formula & symmetry & theory & direct contribution to the absorption coefficient at 589 nm [per μm] \\
\hline
monoclinic CaNiO$_{6}$Ti & C2 & ML-r²SCAN shifted to the HSE06 gap & 0.0 \\
monoclinic K$_{1.5}$Na$_{0.5}$CrO$_{4}$ & - & ML-r²SCAN shifted to the HSE06 gap & 0.0 \\
triclinic C$_{3}$TlH$_{9}$ & P$\bar{1}$ & ML-r²SCAN+rVV10 shifted to the HSE06 gap & 0.0 \\
orthorhombic MnO$_{3}$Sb & Pnma & ML-r²SCAN+U shifted to the HSE06 gap & 0.0 \\
InSiSe3 & C2 & ML-r²SCAN+rVV10 shifted to the HSE06 gap & 0.4 \\
monoclinic AsHfPZn & Cc & ML-r²SCAN shifted to the HSE06 gap & 6.6 \\
cubic Cl$_{6}$Cs$_{2}$ErLi & Fm$\bar{3}$m & ML-r²SCAN+rVV10 shifted to the HSE06 gap & 0.0 \\
rhombohedral Br$_{6}$CsLaTl$_{2}$ & R3 & ML-r²SCAN shifted to the HSE06 gap+SOC & 0.0 \\
triclinic HNaP & P1 & ML-r²SCAN+rVV10 shifted to the HSE06 gap & 0.0 \\
monoclinic EuF$_{7}$Rb$_{3}$ & Cm & ML-r²SCAN shifted to the HSE06 gap & 1.5 \\
monoclinic ordered ScGa$_{0.5}$Al$_{0.5}$Te$_{3}$ & Cm & ML-r²SCAN shifted to the HSE06 gap & 9.4 \\
RbGdTeS & R3m & ML-r²SCAN+rVV10 shifted to the HSE06 gap & 0.0 \\
Sr3TbSbO6 & R-3c & ML-r²SCAN shifted to the HSE06 gap & 0.0 \\
monoclinic AgNa$_{3}$Pu$_{2}$S$_{6}$ & C2/m & ML-r²SCAN+rVV10 shifted to the HSE06 gap & 19.7 \\
BaCa3Sn4O12 & Pm & ML-r²SCAN shifted to the HSE06 gap & 0.0 \\
monoclinic F$_{6}$KNa$_{2}$Tl$_{3}$ & C2/m & ML-r²SCAN+rVV10 shifted to the HSE06 gap & 0.0 \\